Estimates, from a fitted model

Each compound, then its ML-estimated zero-frequency dielectric constant
Bi0.57Y0.43PO4: 17.3
LaNd6Ta2FeO17: 26.4
Ba2C2MgO7: 8.5
Ca2Sn5Pb3O15: 33.2
Cs0.02Rb0.98F: 6.2
Be0.64Mg0.36O: 8.7
Sr5Ta3.01Nb0.99O15: 33.6
TbTiTaS6: 39.8
Mn2W3O8: 13.3
monoclinic SrSnGe2O7 (C2, #5): 9.8
monoclinic In2MnZnS6 (P21/c, #14): 13.2
Nb4Cu5O15: 15.9
Eu2B5IO9: 7.1
RbGaO2: 8.6
P1.7As0.3PdO6: 5.2
Sr2FeSi2O7: 8.7
AgErSeCrO8: 9.7
BeGaSiO4(OH): 7.0
CuCdC: 15.8
Cs2MgBr4: 6.4
Pr6Sc3Ta5SnO27: 32.7
Sr3Ta2ZnO9: 32.2
Co6CuB2Te9O28: 12.3
Rb3Mo12AsO40: 17.1
Ba6Tb2Nb6As2O27: 27.3
Sr4TaAuO8: 15.4
AgSrN: 17.5
fluoroperoxyl: 3.79
CdAgF3: 11.9
Y3S3N: 15.2
Sr4TiO6: 17.7
Ca0.9Ba0.1O: 13.9